The numbers that follow are not calculations or measurements: all are machine-learned estimates of what the specified method would give. Some random noise has been added.

The predicted binding energy (neutral pair relative to its separate neutral parts, positive if bound) for Ga substituting for Ge adjacent to Cu at a site normally held by Ge in Ge (Fd-3m), using ML-predicted HSE06, is 0.5 eV.
Density functional theory with ML-predicted HSE06 puts the pair binding energy (neutral charge states, negative if unbound) for a substitutional Ga atom immediately neighbouring an interstitial Ta atom in Ge (Fd-3m) at about 1.4 eV.
The ML-predicted HSE06 prediction for the neutral-interstitial binding energy of Zr at an interstitial site added to the dopant-decorated vacancy C2V in Ge (Fd-3m) is 5.2 eV.
At the ML-predicted HSE06 level, the attachment energy (one extra neutral interstitial joining a neutral cluster, positive if bound) for the Nb_i defect held at a complex of one vacancy and one Sn on adjoining lattice sites in germanium is about 2.9 eV.
For the pair binding energy (neutral charge states, negative if unbound) for an interstitial Mo atom immediately neighbouring an interstitial O atom in Ge, the ML-predicted HSE06 value is 0.7 eV.
For the complex formed when the S_i defect joins the vacancy-dopant cluster Be4V in Si, the interstitial trapping energy (energy before capture minus energy after, neutral charge states throughout) at the ML-predicted HSE06 level of theory is 5.8 eV.
Turning to a vacancy decorated with two Sb and two Zn on adjacent substitutional sites in silicon (remark: all defects neutral), the ML-predicted HSE06 overall binding energy amounts to 7.3 eV.
The ML-predicted HSE06 functional places the pair binding energy (neutral charge states, negative if unbound) for Mg occupying one Si site and Mn occupying one Si site side by side in SiGe at 0.3 eV.
Entry for the 1NN complex of Cl occupying one Ge site with Se on a host lattice site in germanium (remark: all defects neutral): ML-predicted HSE06 pair binding energy = 1.9 eV.
The ML-predicted HSE06 result for the defect-pair binding energy (all species neutral, positive for attraction) of a defect pair in SiGe (F-43m) with interstitial O next to N at an interstitial site is about 1.74 eV.
